glassy B0.36Co0.32Fe0.23Mo0.09 by ML-r2SCAN (remark: a learned potential made the glass) → volumetric mass density 7.76 g/cc
SrRu4Ga in C2/c by ML-r2SCAN → ΔHf 0.00 eV per atom
RbCoO2 in Cmcm, (010) slab by ML-RPBE → RPBE adsorption energy of OH 1.10 eV
ZnB2Se4 in I-42m by ML-r2SCAN+rVV10 → predicted bandgap energy 2.03 eV